Values estimated by a neural network for known or invented materials:

Calculations on Pd(AsF6)2 [P-1] with ML-r2SCAN+rVV10 and HSE06 yield an ionic permittivity of 1.92.